ML-r²SCAN+U predicts that CoBF5 [C2/c, No. 15] has an elastic constant C66 of 9 GPa.

ML-r²SCAN+U gives NiCoNbMgO6 [P2/m, No. 10] an elastic constant C66 of 83 GPa.

ML-r²SCAN predicts that Ge2Si2O7 [P-1, No. 2] has an elastic constant C66 of 35 GPa.

ML-r²SCAN predicts that AlCu5Te [P4/mmm, No. 123] has an elastic constant C66 of 33 GPa.